Crystal, Symmetry, Method, m_h* [m_0]
IrPtSr2O6, C2/m, ML-r2SCAN meta-GGA, 2.17